Surrogate-model predictions

1. β-Ga2O3 in C2/m, S on O's site next to interstitial O: estimated HSE06 hybrid DFT (remark: shallow levels aren't counted) transition level above valence band (0/-2) 3.34 eV
2. zincblende Si0.5Ge0.5, complex formed by a F dopant on a Ge site and a vanadium dopant on a Ge site, ordered alloy structure: ML-predicted HSE06 hybrid DFT (remark: shallow levels aren't counted) transition level above valence band (+2/0) 0.47 eV
3. C-type Y2O3, Ga_{O}–Mo_{Y} center: estimated HSE06 hybrid DFT (remark: shallow levels aren't counted) transition level above valence band (0/-1) 4.32 eV
4. anatase TiO2 in I41/amd, No. 141, N_{O}–Ni_{i} center: estimated HSE06 hybrid DFT binding energy (positive if they attract) (N_O(+5) + Ni_i(+2) → N_O–Ni_i(+7)) -0.82 eV